Compound & Symmetry & Theory & Reflectance (dip in reflectance) [%] \\
\hline
Y3Nb2Si4 & C2/m & ML-r2SCAN & 44.1 \\